Crystal	Symmetry	Case	Method	Remark	(+/0) level relative to the valence band maximum [eV]
rhombohedral Tl₃SbS₃	R3m	substitutional As on the S site (As_S)	ML-r2SCAN+rVV10 with HSE06 band edges	further charges may be stable	0.47
monoclinic Si₁₁As₄	C2/m	As vacancy (V_As)	ML-DD-RSH-CAM	further charges may be stable	0.28
rhombohedral magnesium metasilicate	R3̄	Si self-interstitial (Siᵢ)	ML-r2SCAN with HSE06 band edges	further charges may be stable	6.12
orthorhombic Sr₂GaAlSe₅	Cmc2₁	substitutional F on the Ga site (F_Ga)	ML-HSE06	further charges may be stable	0.54
monoclinic BaGe₇N₁₀	Pc	Ge-on-N antisite (Ge_N)	ML-r2SCAN with HSE06 band edges	further charges may be stable	1.82
monoclinic Ca₃Ge₂P₄	P2₁/c	substitutional N on the P site (N_P)	ML-HSE06	further charges may be stable	0.01
orthorhombic Sr₂NiPdO₅	Cmc2₁	substitutional Cl on the O site (Cl_O)	ML-HSE06	further charges may be stable	1.00
orthorhombic Ba₄PtTi₂O₁₀	Cmce	substitutional N on the O site (N_O)	ML-r2SCAN with HSE06 band edges	further charges may be stable	1.04